{"compound": "SiO₂/HfO₂ (amorphous, oxide dipole layer with Sc/Sr = 75/25)", "method": "ML-r2SCAN", "remark": "a learned potential made the glass; this method failed a lab check; the HfO2 is largely crystalline", "V_t shift [V]": -0.453}
{"compound": "amorphous SiO2/HfO2 with an oxide layer of 75% C and 25% Nd", "method": "ML-r2SCAN", "remark": "a learned potential made the glass; this method failed a lab check; the HfO2 is largely crystalline", "V_t shift [V]": -0.594}